Surrogate-model predictions

compound  system  theory  charge-neutral pair binding energy [eV]
monoclinic HfO2  Ta on Hf's site next to Ti on Hf's site  estimated HSE06  1.16